β-(Al0.125Ga0.875)2O3/β-Al0.5In0.5GaO3, coherently strained to (010)-oriented β-Al0.25In0.5Ga1.25O3 | an ML model of a dielectric-dependent hybrid + SOC (remark: this method failed a lab check) | valence band offset (β-Al0.25Ga1.75O3 relative to β-Al0.5In0.5GaO3): -0.10 eV